Estimated by a model fitted to DFT

{"compound": "monoclinic HfO2", "system": "extra, interstitial manganese atom beside silicon replacing a hafnium atom", "method": "surrogate HSE06", "binding energy with pair and constituents neutral [eV]": 1.29}
{"compound": "β-Ga2O3", "system": "Sr on the Ga sublattice with S occupying one O site as its nearest neighbour", "method": "ML-predicted HSE06", "fixed-charge binding energy for S_O(+4) + Sr_Ga(-1) → S_O–Sr_Ga(+3) [eV]": 2.11}